Surrogate-model predictions

ZB GaAs, complex of substitutional O on the As sublattice and a Co interstitial by estimated HSE06 (remark: shallow levels aren't counted) → transition level below conduction band (+2/0) 0.91 eV
zinc-blende AlAs, nearest-neighbour pair of In on the Al sublattice and P substituting for As by surrogate HSE06 → binding energy of the neutral pair 0.13 eV
4H-SiC, Ga_C-C_i complex by estimated HSE06 → binding energy of the complex formed via Ga_C(+1) + C_i(+2) → Ga_C–C_i(+3) 2.22 eV
cubic BN, Co on interstitial sites in charge state +1 by ML-r2SCAN → migration barrier 0.93 eV
ZrSiO4 (I41/amd), complex of Re on the Zr site and an extra, interstitial Si atom by ML-predicted HSE06 → binding energy (positive if they attract) (Re_Zr(-1) + Si_i(-1) → Re_Zr–Si_i(-2)) 3 eV
polar orthorhombic HfO2, complex of interstitial hydrogen and an extra, interstitial hafnium atom by ML-HSE06 → fixed-charge binding energy (q = -2) 0.59 eV
alpha-Al2O3 (R-3c), C on O's site next to Sn on Al's site by estimated HSE06 (remark: shallow levels aren't counted) → +7/+5 level relative to the VBM 0.21 eV
rutile SnO2, Ga_O-Cl_i pair by ML-predicted HSE06 (remark: shallow levels aren't counted) → transition level for +4/+2 relative to the VBM 1.4 eV
bixbyite In2O3, nearest-neighbour pair of the B-on-In substitution and Cu occupying one In site by estimated HSE06 → binding energy evaluated at the conduction band's bottom 0.15 eV
wurtzite AlN, Ge substituting for Al paired with Ni at an interstitial site at nearest-neighbour distance by surrogate HSE06 (remark: shallow levels aren't counted) → transition level above valence band (+2/+1) 1.79 eV
bixbyite Sc2O3, La_Sc substitutional defect immediately neighbouring Ti on the Sc sublattice by ML-estimated HSE06 → binding energy (positive if they attract) (La_Sc(0) + Ti_Sc(-1) → La_Sc–Ti_Sc(-1)) 0.24 eV
GaSb, -1 state of interstitially diffusing Br, zinc-blende by surrogate HSE06 → migration barrier 1 eV